# Values estimated by a neural network for real and hypothetical materials (not calculations)

Within ML-r2SCAN+rVV10, the (100) surface of Al<sub>2</sub>Sc (#227) is found to have a surface energy γ of 1.71 J/m².
Within ML-r2SCAN+rVV10, Fd-3m ScNi<sub>2</sub>(100) on top of Fd-3m cobalt aluminate (111) (remark: this method failed a lab check) is found to have a work per unit area to separate the interface into two free surfaces of 3.25 J/m².